Estimates from a network trained on simulations for possibly hypothetical materials

[ML-r2SCAN+rVV10 with HSE06 band edges] cubic MgO (100)/tetragonal ZnGeAs2 (100) interface: Ev(MgO) - Ev(ZnGeAs2) = -2.88 eV
[ML-r2SCAN] LuTa2N2 [R-3m], neutral N vacancy, N-rich: E_form = 3.53 eV
[ML-r2SCAN+rVV10 and HSE06] Cl4PuRb2S2 [#12]: εs = 6.43
[ML-r2SCAN] O5Sb2Sr2 [#11], (100) facet: ionization potential (IP) = 5.46 eV
[ML-r2SCAN+rVV10] Sr12Y3ScP12 [P21/m]: mh = 0.86 m0
[ML-r2SCAN and r2SCAN+rVV10] MgLaSbTe [R3m]: high-frequency relative permittivity = 9.4
[ML-HSE06] cadmium(II) sulfide (CdS) [#186], (11-20) facet, from the bulk band edges: ionization potential (IP) = 6.68 eV
[ML-HSE06] Ga3O7SrY [#35]: estimated energy band gap = 4.94 eV